Machine-learning estimates, not calculations

ML-r2SCAN+rVV10 gives KBr (100) (Fm-3m) on top of Y2GeO5 (10-1) (C2/c) a work of separation of 0.7 J m⁻². ML-r2SCAN+rVV10 predicts that NbRu (101) (P4/mmm) on top of TiB2 (0001) (P6/mmm) has a work of separation of 5.85 J m⁻². ML-r2SCAN+rVV10 gives wurtzite-type ZnO (10−10) with a Tl (0001) overlayer (remark: this method failed a lab check: a work of adhesion's change between two substrates) a work of separation of 0.77 J m⁻². ML-r2SCAN+rVV10 predicts that Er (0001) (P6_3/mmc) on top of SbI3 (0001) (R-3) (remark: this method failed a lab check: work of separation) has a work of separation of 2.08 J m⁻². ML-r2SCAN+rVV10 predicts that CrO2 (100) (P4_2/mnm) on top of Li3As (10-11) (P6_3/mmc) (remark: this method failed a lab check: work of separation) has a work of separation of 1.63 J m⁻². ML-r2SCAN+rVV10 predicts that MoO2 (001) (P4_2/mnm) on top of MgTe2 (100) (Pa-3) (remark: this method failed a lab check: work of separation) has a work of separation of 0.8 J m⁻². ML-r2SCAN+rVV10 gives I4/m Nb4N5(100) on P-3m1 CaZn2As2(0001) (remark: this method failed a lab check: work of separation) a work of separation of 1.52 J m⁻². ML-r2SCAN+rVV10 gives Sc(0001) on B-ended NbB2(0001) (aluminium diboride structure) (remark: this method has passed no lab check, and failed one on pairs that react) a work of separation of 6.57 J m⁻². ML-r2SCAN+rVV10 predicts that Ga (111) (Cmce) on top of Ir3Ge7 (110) (Im-3m) has a work of separation of 2.1 J m⁻². ML-r2SCAN+rVV10 predicts that Ga2O3 (01-12) (R-3c) on top of ZnSnF6 (01-12) (R-3) has a work of separation of 0.99 J m⁻². ML-r2SCAN+rVV10 gives Li (100) (Im-3m) on top of Pt (110) (Fm-3m) a work of separation of 4.08 J m⁻². ML-r2SCAN+rVV10 gives Pnma LaRhO3(110) on P63/mmc MoSe2(0001) a work of separation of 0.75 J m⁻².